Output of a DFT surrogate for materials that may not exist:

ZnAt$_2$ (P4$_2$/nmc, #137)
functional: ML-r2SCAN+rVV10
remark: without LO-TO splitting
top optical phonon: 172 cm⁻¹

Li$_2$ScTiO$_4$ (Imm2, #44)
functional: ML-r2SCAN+U+rVV10
predicted band gap: 1.1 eV

hafnium nitride contact to silicon(111)
functional: ML-r²SCAN
interface energy: 1.3 J/m²

BaAu3GaS4 (Pc), at 300 K
functional: ML-r²SCAN
isotopically pure lattice thermal conductivity: 0.6 W/(m K)

KHoMgSe$_2$S (P2$_1$/m, #11)
functional: ML-DD-r2SCANH
remark: 4f levels left out
predicted band gap: 3.9 eV

ZnAlAsSe (R3m, #160), nickel incorporated on the zinc sublattice ($\mathrm{Ni_{Zn}}$)
functional: ML-r2SCAN with HSE06 band edges
remark: further charges may be stable
transition level above valence band (0/-1): 1.5 eV

BaMg$_2$AsRe (P3m1, #156)
functional: ML-HSE
predicted band gap: 0.0 eV

Rb$_2$WO$_4$ (Pnma, #62), (110) slab, from the bulk band edges
functional: ML-HSE
ionization potential: 7.9 eV